ML estimates:

[ML-DFT-r2SCAN] ScAuFe₄Si₂ (#166), (112̄0) surface: surface formation energy = 1.53 J m-2
[ML-DFT-r2SCAN] KGd₂H₂S₂ (#166): E_form = -1.52 eV per atom
[ML-DFT-r2SCAN] La₃Cd₇Sb₂P₁₆Pd₂ (#11): compression modulus = 72 GPa
[ML-DFT-r2SCAN] In₁₂Hg (#204): modulus of elasticity in shear = 6.1 GPa
[ML-DFT-r2SCAN] La₃Sn₇ in contact with β-Ga₂O₃(2̄01): interfacial energy per unit area (γ_int) = -1.72 J m-2
[ML-r2SCAN+U] CaMnSe₂O₇ (#2): average electron effective mass = 2.14 m_0
[ML-HSE06 + SOC] interface of GaAs₀.₅₆₂₅Sb₀.₄₃₇₅ with Al₀.₃₇₅Ga₀.₆₂₅As₀.₁₂₅Sb₀.₈₇₅, pseudomorphic on In₀.₂₇₅Al₀.₇₂₅As(001) (remark: this method failed a lab check): conduction-band offset (Al₀.₃₇₅Ga₀.₆₂₅As₀.₁₂₅Sb₀.₈₇₅ minus GaAs₀.₅₆₂₅Sb₀.₄₃₇₅) = 0.31 eV
[ML-DFT-r2SCAN] TiCu2Si2 (I4/mmm): modulus of elasticity in shear = 62 GPa